Machine-learning estimates for real and hypothetical materials (not calculations):

[ML-DD-RSH-CAM] Al2Ni2S5 in Ima2, #46, S vacancy (remark: further charges may be stable): charge-state transition level (+1/0) referenced to the VBM = 1.27 eV
[ML-DD-RSH-CAM] strontium zinc oxide in P3121, #152, O vacancy (remark: further charges may be stable): charge-state transition level (+1/0) referenced to the VBM = 3.68 eV
[ML-DD-RSH-CAM] Zn5CdO6 in C2/m, O vacancy (remark: further charges may be stable): charge-state transition level (+1/0) referenced to the VBM = 2.75 eV
[ML-HSE06 hybrid DFT] Al2Sr3As4 in C2/c, #15, S substitutional on As (remark: further charges may be stable): charge-state transition level (+1/0) referenced to the VBM = 1.68 eV